Estimated by a model fitted to DFT

compound; space group; system; functional; result
zinc-blende CSi; -; As_Si-Ge_Si complex; surrogate HSE06; binding energy (positive if they attract) (Fermi level at the valence band's top) -0.05 eV
monoclinic HfO2; P21/c; P on O's site next to W on Hf's site; ML-HSE06; binding energy (positive if they attract) (P_O(-1) + W_Hf(+1) → P_O–W_Hf(0)) 1.2 eV